Surrogate-model predictions for possibly hypothetical materials:

| Crystal | Space group | System | Functional | Migration energy ΔE$_m$ [eV] |
|---|---|---|---|---|
| Cu$_2$MgVTe$_4$ | #15 | Cu interstitial migration, ion charge: 1, path: the easiest | ML-r2SCAN+rVV10 on a learned potential's paths | 0.19 |
| Ag$_4$Zn$_2$Sn | #139 | Sn interstitial migration, path: the easiest | ML-r2SCAN on a learned potential's paths | 0.29 |
| Bi2O2(SO4) | Pnma | O migration by the vacancy mechanism, charge: -2, path: the easiest | ML-HSE06 on a learned potential's paths | 0.39 |
| GeMgP2 | P-4m2 | Mg migration by the interstitial mechanism, charge: 3, path: the easiest | ML-r2SCAN on a learned potential's paths | 0.58 |
| Th$_3$AlC$_4$ | #221 | vacancy-mediated C self-diffusion, path: the easiest | ML-r2SCAN on a learned potential's paths | 1.67 |
| Sr3La(GeN2)2F5 | Cm | F migration by the vacancy mechanism, charge: -1, path: the easiest | ML-HSE06 on a learned potential's paths | 0.60 |
| Sb$_2$MnS$_6$ | #12 | S interstitial migration, path: the easiest | ML-r2SCAN+rVV10 on a learned potential's paths | 0.65 |
| InAlTe$_2$IBr | #156 | Br interstitial migration, ion charge: -1, path: the easiest | ML-HSE06 on a learned potential's paths | 0.52 |
| Ba3NiRuSbO9 | P-3m1 | Sb migration by the vacancy mechanism, charge: 2, path: the easiest | ML-HSE06 on a learned potential's paths | 2.73 |
| Li$_2$Se | #225 | Se interstitial migration, path: the easiest | ML-HSE06 on a learned potential's paths | 0.42 |
| cubic Cu$_3$N | - | vacancy-mediated Cu self-diffusion, ion charge: 1, path: the easiest | ML-HSE06 on a learned potential's paths | 0.69 |
| Cu$_2$FeSiSe$_4$ | #31 | vacancy-mediated Cu self-diffusion, ion charge: 1, path: the easiest | ML-r2SCAN on a learned potential's paths | 0.72 |
| Nd$_2$Cd$_6$Se$_9$ | #162 | Cd interstitial migration, ion charge: 2, path: the easiest | ML-r2SCAN on a learned potential's paths | 0.74 |
| Li$_3$NbO$_4$ | #15 | Li interstitial migration, ion charge: 1, path: the easiest | ML-r2SCAN on a learned potential's paths | 0.37 |
| Hf$_3$Sn$_2$Bi$_2$Pt$_4$ | #1 | vacancy-mediated Hf self-diffusion, path: the easiest | ML-r2SCAN on a learned potential's paths | 2.67 |
| BiPmO$_3$ | #15 | vacancy-mediated O self-diffusion, ion charge: -2, path: the easiest | ML-HSE06 on a learned potential's paths | 0.54 |
| BeHg$_3$Se$_4$ | #215 | vacancy-mediated Hg self-diffusion, ion charge: 2, path: the easiest | ML-HSE06 on a learned potential's paths | 0.77 |
| Ni$_3$Al$_2$O$_6$ | #139 | vacancy-mediated O self-diffusion, ion charge: -2, path: the easiest | ML-HSE06 on a learned potential's paths | 1.09 |
| CsHgF$_3$ | #221 | vacancy-mediated F self-diffusion, ion charge: -1, path: the easiest | ML-HSE06 on a learned potential's paths | 0.24 |
| CaY2 | P-1 | Y migration by the interstitial mechanism, path: the easiest | ML-r2SCAN on a learned potential's paths | 0.33 |
| CeCu3B2SeS5 | R-3c | Cu migration by the interstitial mechanism, charge: 1, path: the easiest | ML-HSE06 on a learned potential's paths | 0.22 |
| NiRh2S4 | Fd-3m | S migration by the vacancy mechanism, path: the easiest | ML-r2SCAN on a learned potential's paths | 1.07 |
| Zn$_3$Sn$_2$O$_7$ | #63 | vacancy-mediated O self-diffusion, ion charge: -2, path: the easiest | ML-HSE06 on a learned potential's paths | 0.96 |
| BaSnN$_2$ | #122 | vacancy-mediated Ba self-diffusion, ion charge: 2, path: the easiest | ML-HSE06 on a learned potential's paths | 1.20 |
| Zn4TeS3 | P-43m | Zn migration by the vacancy mechanism, charge: 2, path: the easiest | ML-HSE06 on a learned potential's paths | 1.01 |
| ErZn3P3 | P63/mmc | Zn migration by the vacancy mechanism, charge: 2, path: the easiest | ML-r2SCAN on a learned potential's paths | 1.14 |
| ZnGa$_2$O$_4$ | #227 | Zn interstitial migration, ion charge: 2, path: the easiest | ML-HSE06 on a learned potential's paths | 0.28 |
| TaPd | #63 | vacancy-mediated Pd self-diffusion, path: the easiest | ML-r2SCAN on a learned potential's paths | 1.15 |
| In$_8$Sb$_7$P | #216 | vacancy-mediated In self-diffusion, ion charge: 3, path: the easiest | ML-HSE06 on a learned potential's paths | 1.49 |
| BaCu$_4$P$_{10}$ | #160 | vacancy-mediated Cu self-diffusion, ion charge: 2, path: the easiest | ML-r2SCAN on a learned potential's paths | 1.17 |
| SrHf$_2$V$_5$O$_{15}$ | #9 | vacancy-mediated Sr self-diffusion, ion charge: 2, path: the easiest | ML-r2SCAN+U on a learned potential's paths | 2.62 |